## La9C3Br5F10 (Cmm2)
ML-DFT-r2SCAN results
clamped-ion permittivity ε_∞ computed with the r2SCAN functional: 4.46

## Ba2YAlSe5 (Cmc2_1, No. 36)
ML-DFT-HSE06 results
electronic dielectric constant: 5.38

## Li2Be2Ca2Sn2Te4Se3 (Cm, No. 8)
ML-DFT-r2SCAN results
electronic dielectric constant: 9.4

## Li8PbO6 (R-3, No. 148)
ML-DFT-r2SCAN results
electronic dielectric constant: 3.39